Surrogate-model predictions

With ML-estimated r²SCAN+rVV10, we obtain for TaN(10$\bar{1}$1) (P$\bar{6}$m2) on LiBr(100) (Fm$\bar{3}$m) (remark: this method failed a lab check: work of separation) a work of separation per unit area of 0.99 J m-2.
Calculations on ZrRh$_3$(100) (Pm$\bar{3}$m) on YPt$_2$(100) (Fd$\bar{3}$m) with ML-estimated r²SCAN+rVV10 yield a work of separation per unit area of 3.95 J m-2.
Calculations on R-3c Ti2O3(11-20) on Pmmn Ag3Sn(001) with ML-estimated r²SCAN+rVV10 yield a work of separation per unit area of 1.04 J m-2.
With ML-estimated r²SCAN+rVV10, we obtain for Cu$_3$TaS$_4$(100) (P$\bar{4}$3m) on SnO(001) (P4/nmm) a work of separation per unit area of 0.73 J m-2.
Calculations on the Pb-terminated PbTiO$_3$(100) (tetragonal perovskite type)–Ca(111) interface with ML-estimated r²SCAN+rVV10 (remark: this method failed a lab check: a work of adhesion's change between two substrates) yield an interface separation energy of 0.97 J m-2.
Calculations on CoSn$_2$(101) (I4/mcm) on B$_6$As(10$\bar{1}$1) (R$\bar{3}$m) with ML-estimated r²SCAN+rVV10 (remark: this method failed a lab check: work of separation) yield a work of separation per unit area of 2.89 J m-2.
Calculations on Pd$_3$S(111) (Cmcm) on Ti$_2$AlC(0001) (P6$_3$/mmc) with ML-estimated r²SCAN+rVV10 yield a work of separation per unit area of 4.43 J m-2.
With ML-estimated r²SCAN+rVV10, we obtain for LaNi$_2$(100) (Fd$\bar{3}$m) on LiPb(10$\bar{1}$1) (R$\bar{3}$m) a work of separation per unit area of 1.88 J m-2.
Calculations on Nb$_3$Te(100) (Pm$\bar{3}$n) on Ca$_2$Si(001) (Pnma) with ML-estimated r²SCAN+rVV10 (remark: this method failed a lab check: work of separation) yield a work of separation per unit area of 1.78 J m-2.
With ML-estimated r²SCAN+rVV10, we obtain for Bi(0001) on IrO2(101) (rutile structure) (remark: this method has passed no lab check, and failed one on pairs that react) an interface separation energy of 1.08 J m-2.
Calculations on PtGe(001) (Pnma) on Si$_3$N$_4$(10$\bar{1}$0) (P31c) with ML-estimated r²SCAN+rVV10 (remark: this method failed a lab check: work of separation) yield a work of separation per unit area of 2.14 J m-2.
Calculations on the cubic SrSe(100)/tetragonal K2PtCl4(001) interface with ML-estimated r²SCAN+rVV10 yield a work of separation per unit area of 0.18 J m-2.
Calculations on I4/mmm La2BiO2(103) on Pm-3m ZrRh3(110) with ML-estimated r²SCAN+rVV10 yield a work of separation per unit area of 2.17 J m-2.
With ML-estimated r²SCAN+rVV10, we obtain for P21/m MoTe2(001) on Fm-3m Ir(111) a work of separation per unit area of 1.68 J m-2.
With ML-estimated r²SCAN+rVV10, we obtain for In(101) on HfGeO4(001) (scheelite structure) (remark: this method failed a lab check: a work of adhesion's change between two substrates) an interface separation energy of 0.46 J m-2.
Calculations on Fd-3m ZrW2(111) on Pa-3 RuTe2(111) with ML-estimated r²SCAN+rVV10 (remark: this method failed a lab check: work of separation) yield a work of separation per unit area of 3.78 J m-2.